A fitted model's guesses for real and hypothetical materials:

At the ML-HSE06 level, S on the Cs site in Cs<sub>3</sub>Y<sub>3</sub>PuS<sub>8</sub> [R-3m] (remark: further charges may be stable) shows a transition level ε(+/0) measured from the VBM of 0.77 eV. At the ML-r2SCAN level, Ra<sub>3</sub>Al<sub>4</sub>O<sub>9</sub> [P-1] (temperature: 300) shows a Tr(κ<sub>L</sub>)/3 of the isotopically pure material at 300 K (BTE, r2SCAN functional) of 2.04 W m-1 K-1. At the ML-r2SCAN level, Cd<sub>2</sub>SiTe<sub>4</sub> [I-4] shows an electron effective mass m* of 0.31 m₀. According to ML-r²SCAN+rVV10, V<sub>2</sub>Si<sub>6</sub>Ge<sub>12</sub>H<sub>15</sub>NO<sub>6</sub> [I-42m] has a hole effective mass m<sub>p</sub>* of 2.73 m₀. At the ML-r2SCAN level, Ni<sub>2</sub>InTaO<sub>6</sub> [C2/m] shows a shear modulus G of 67 GPa. According to ML-HSE06, LiInGeTe<sub>4</sub> [I-4] has a predicted band gap of 1.54 eV. At the ML-r2SCAN level, Co-B-Al amorphous alloy (19 at.% B and 10 at.% Al, balance Co) (remark: a learned potential made the glass) shows a density of 7.70 g/cm^3. At the ML-r2SCAN level, Sc<sub>7</sub>Ge<sub>16</sub>Mo<sub>21</sub> [C2/m] shows a shear modulus G of 97 GPa. According to ML-r²SCAN+rVV10, single-layer bismuth selenide contacted by Ti<sub>2</sub>CCl<sub>2</sub> has an unrelaxed work of separation W<sub>sep</sub> of 0.24 J m⁻². At the ML-r²SCAN with HSE06 band edges level, a La interstitial in La<sub>2</sub>O<sub>2</sub>S [P-3m1] (remark: further charges may be stable) shows a transition level ε(+/0) measured from the VBM of 3.61 eV. At the ML-r2SCAN level, Y<sub>5</sub>Ga<sub>3</sub>C<sub>4</sub> [P4/mbm] shows an intrinsic resistivity at 300 K of 106 μΩ cm. According to ML-r²SCAN+rVV10 with HSE06 band edges, Sn at the Sc position in ScSbTe<sub>3</sub> [Pnma] (remark: further charges may be stable) has a transition level ε(+/0) measured from the VBM of 0.40 eV. According to ML-r²SCAN+rVV10, Rb2Mg2S3 [C2/m] has an electron effective mass m* of 0.32 m₀. At the ML-r²SCAN with HSE06 band edges level, a Ge vacancy defect in BaGe<sub>4</sub>Se<sub>9</sub> [P321] (growth conditions giving the lowest defect formation energy) (remark: further charges may be stable) shows a formation energy for E<sub>F</sub> in the middle of the band gap of 1.55 eV. According to ML-r2SCAN, a neutral P vacancy in RbTaP2O6(P2O7) [P212121] (P-rich) has a defect formation enthalpy ΔH<sub>f</sub> of 10.90 eV. According to ML-r2SCAN, Y3MnIn4PbBi3 [P-4m2] has a formation energy from the elements of -0.47 eV atom⁻¹.